Machine-learning estimates, not calculations

With ML-predicted r2SCAN+rVV10, we obtain for Fm-3m Cs2PtCl6(111) on P-3m1 SrMg2N2(0001) a work of separation of 0.59 J/m².

Calculations on Pm-3m CsBr(110) on I-4 ZnIn2Te4(100) with ML-predicted r2SCAN+rVV10 yield a work of separation of 0.18 J/m².

Calculations on Pm-3m NbRh3(110) on P-4m2 InGaP2(100) [zincblende (110)] with ML-predicted r2SCAN+rVV10 (remark: this method failed a lab check: work of separation) yield a work of separation of 3.91 J/m².

With ML-predicted r2SCAN+rVV10, we obtain for hexagonal Pd2Si(10-10) grown on tetragonal OsAl2(001) (remark: this method failed a lab check: work of separation) a work of separation of 3.47 J/m².

Calculations on Fm-3m PaAs(100) on P63/mmc NbSe2(0001) with ML-predicted r2SCAN+rVV10 yield a work of separation of 1.65 J/m².

With ML-predicted r2SCAN+rVV10, we obtain for trigonal CdAs2O6(10-11) grown on tetragonal HgCdTe2(100) [zincblende (110)] a work of separation of 0.48 J/m².

Calculations on Pmmn RuB2(001) on R-3c Al2O3(0001) with ML-predicted r2SCAN+rVV10 (remark: this method failed a lab check: work of separation) yield a work of separation of 1.94 J/m².

Calculations on Pm-3m HfRu(110) on Cmc21 Ag5SbS4(010) with ML-predicted r2SCAN+rVV10 (remark: this method failed a lab check: work of separation) yield a work of separation of 2.7 J/m².

Calculations on trigonal TiTe2(0001) grown on tetragonal Sr4As2O(101) with ML-predicted r2SCAN+rVV10 (remark: this method failed a lab check: work of separation) yield a work of separation of 0.63 J/m².

Calculations on cubic HfC(100) grown on cubic RbI(100) with ML-predicted r2SCAN+rVV10 (remark: this method failed a lab check: work of separation) yield a work of separation of 0.34 J/m².

With ML-predicted r2SCAN+rVV10, we obtain for rhombohedral B13C2(01-12) grown on tetragonal CuBS2(103) (remark: this method failed a lab check: work of separation) a work of separation of 2.04 J/m².

Calculations on I41/amd Sn(110) on Fm-3m RbF(100) with ML-predicted r2SCAN+rVV10 (remark: this method failed a lab check: work of separation) yield a work of separation of 0.26 J/m².